Rough figures, taken from calculations and perturbed at random

[approximate r2SCAN] fluorite-type calcium fluoride (space group Fm-3m, No. 225), interstitial Ar diffusion, neutral charge state: 3D migration barrier = 1.09 eV
[approximate r2SCAN] AlAs (space group F-43m), Sc migration by the vacancy mechanism, zinc-blende, on Al's site, paired with a vacancy of Al, charge -3: 3D migration barrier = 1.95 eV
[approximate HSE06] wurtzite aluminum nitride (space group P63mc, No. 186), interstitial Si diffusion, neutral charge state: migration barrier within the (0 0 1) plane = 0.9 eV
[approximate r2SCAN] C (space group Fd-3m), Sb migration by the interstitial mechanism, diamond-cubic, charge 0, unpaired electrons: 1: 3D migration barrier = 6.23 eV
[approximate r2SCAN] diamond-cubic silicon (space group Fd-3m, No. 227), interstitial Zr diffusion, neutral charge state, unpaired electrons: 2 (remark: At the lowest form or the saddle a carrier is only weakly bound, and spreads over much of the supercell): 3D migration barrier = 3.11 eV